## 1T-TaSe2–ML HfSe2 interface
ML-r2SCAN+rVV10 with HSE06 band edges results
remark: this method failed a lab check
barrier height Φ_Bn: 0.32 eV

## AlMgSiN3 in P2_1, monoclinic
an ML model of a calculation of effective masses (r2SCAN on HSE06's structure, without spin-orbit coupling) results
average hole effective mass: 1.99 m_e

## GeS2 in Fdd2, orthorhombic, As_Ge
ML-DD-RSH-CAM results
remark: further charges may be stable
acceptor ionization energy (0/-): 2.67 eV

## double perovskite Ca3WO6(001) on NaCl-type TmN(100)
ML-r2SCAN+rVV10 with HSE06 band edges results
remark: 4f levels left out
valence band discontinuity ΔE_v (positive if higher in the film): -2.97 eV

## crystalline TaN on amorphous SiO2
ML-DFT-r2SCAN results
remark: a learned potential made the glass; this method failed a lab check
gate electrode EWF: 4.78 eV

## amorphous SiO2/HfO2 stack with a layer of indium oxide
ML-DFT-r2SCAN results
remark: a learned potential made the glass; this method failed a lab check; the HfO2 is largely crystalline
threshold voltage shift ΔV_th: -0.168 V

## Ni8Pt3Rh9 intermetallic in C2/m, monoclinic
ML-DFT-r2SCAN results
free-carrier plasma frequency: 4.54 eV

## non-crystalline silicon magnesium titanium oxynitride (Mg/(Si+Mg+Ti) = 0.32, Ti/(Si+Mg+Ti) = 0.1, N/(N+O) = 0.31)
ML-DFT-r2SCAN results
remark: a learned potential made the glass
energy of formation (E_form): -2.32 eV atom⁻¹

## Fe(110) on a V-ended cubic perovskite-type SrVO3(001) substrate
ML-r2SCAN+rVV10 results
remark: this method failed a lab check
work of separation: 2.62 J/m²

## zirconium rhodium germanide ZrRh3Ge2 in P6_3/mmc, hexagonal, (10-12) surface plane
ML-DFT-r2SCAN results
surface formation energy: 1.75 J/m²

## YNi3 on a Si(100) substrate, with segregated Ir
ML-r2SCAN with HSE06 band edges results
remark: this method failed a lab check
barrier height Φ_Bn: 0.38 eV

## scandium rhenium nitride ScReN2 in Pnma, orthorhombic, (210) surface plane
ML-DFT-PBEsol results
workfunction: 4.00 eV